Estimates for ideal, clean interfaces

## PtTe(0001) (R3̄m) on top of Ag(111) (Fm3̄m)
estimated r2SCAN+rVV10 results
work of separation: 1.2 J/m²

## Cu₃Al(021) (Pmmn) on top of NbO(100) (Pm3̄m)
estimated r2SCAN+rVV10 results
work of separation: 3.2 J/m²

## Ag(110) (Fm3̄m) on top of NbAs₂(001) (C2/m)
estimated r2SCAN+rVV10 results
work of separation: 1.9 J/m²

## Cmce P(010) on I-4 BAsO4(100)
estimated r2SCAN+rVV10 results
work of separation: 0.2 J/m²

## SrTe(100) (Fm3̄m) on top of Si₂CN₄(100) (Aea2)
estimated r2SCAN+rVV10 results
work of separation: 0.7 J/m²

## Na(110) in contact with BiOCl(001) (matlockite type)
estimated r2SCAN+rVV10 results
remark: this method failed a lab check: a work of adhesion's change between two substrates
work of separation: 0.6 J/m²

## Cu₃Ge(001) (Pmmn) on top of TaN(112̄0) (P6̄m2)
estimated r2SCAN+rVV10 results
work of separation: 3 J/m²

## P-3m1 Ni2In3(10-10) on Pm-3m Cu3Au(110)
estimated r2SCAN+rVV10 results
work of separation: 2.9 J/m²